# Predictions of a model fitted to DFT for known or invented materials (not first-principles results)

At the ML-r²SCAN level, Ni$_{3}$LaSb$_{2}$ (No. 59) shows a predicted band gap E$_{g}$ of 0.00 eV.

According to ML-r2SCAN+rVV10, CaHfSe2S (P21) (at 300 K) has a lattice thermal conductivity κ$_{pure}$ of isotopically pure material of 2.09 W/(m K).

According to ML-r2SCAN+rVV10, amorphous Ga43In32Sn15Zn10 oxide (remark: a learned potential made the glass) has a density (d) of 6.10 g/cc.

According to ML-HSE06 with spin–orbit coupling, In$_{0.25}$Al$_{0.6875}$Ga$_{0.0625}$P/In$_{0.0625}$Ga$_{0.9375}$As$_{0.3125}$P$_{0.6875}$ grown on GaAs(001) (remark: this method failed a lab check) has a barrier height for holes going from In$_{0.25}$Al$_{0.6875}$Ga$_{0.0625}$P to In$_{0.0625}$Ga$_{0.9375}$As$_{0.3125}$P$_{0.6875}$ of -0.59 eV.

At the ML-r2SCAN+rVV10 level, GdCsSe$_{2}$ (No. 166) (remark: without LO-TO splitting) shows a highest Γ-point phonon frequency of 177 cm^-1.

According to ML-r2SCAN+rVV10 with HSE06 band edges, Sb vacancy in Ba2InSbTe5 (Cmc21) (remark: further charges may be stable) has a charge-state transition level (0/-1) referenced to the VBM of 0.25 eV.

According to ML-r²SCAN, InMn$_{5}$Th (No. 62) has an unscreened plasma frequency of 1.52 eV.

According to ML-r2SCAN with hybrid band edges, a 4H-SiC channel with an a-Hf$_{0.6}$Sc$_{0.4}$O$_{1.8}$ dielectric (remark: a learned potential made the glass; this method failed a lab check) has a barrier height for electrons going from 4H-SiC to Hf$_{0.6}$Sc$_{0.4}$O$_{1.8}$ of 0.77 eV.

At the ML-r2SCAN+rVV10 level, non-crystalline K$_{0.53}$Si$_{0.28}$P$_{0.19}$O$_{1.3}$ (remark: a learned potential made the glass) shows a ΔE$_{form}$ of -2.58 eV per atom.

According to ML-G0W0 with spin-orbit coupling, Mo$_{2}$YLiO$_{8}$ (No. 24) has a predicted band gap E$_{g}$ of 5.40 eV.

According to ML-r2SCAN, without spin-orbit coupling, over all directions, CdBeS2 (Pmn21) has an average electron effective mass of 0.29 m_0.

At the ML-r2SCAN+rVV10 level, non-crystalline AlSiBO$_{x}$N$_{y}$ (Al:Si:B = 36:35:29, O:N = 51:49) (remark: a learned potential made the glass) shows a ΔE$_{form}$ of -1.97 eV per atom.

According to ML-r2SCAN+rVV10, C$_{16}$H$_{14}$N$_{4}$S$_{2}$ (No. 7) has an average electron effective mass of 5.2 m_0.

At the ML-r2SCAN+U level, AgCrO$_{4}$ (No. 66) shows a shear modulus μ of 16.1 GPa.

According to ML-HSE06, Li3TaSe4 (C2/c) has a formation enthalpy of -1.15 eV per atom.

According to ML-r²SCAN, InZn$_{2}$Ti$_{2}$ (No. 127) has a formation enthalpy of -0.21 eV per atom.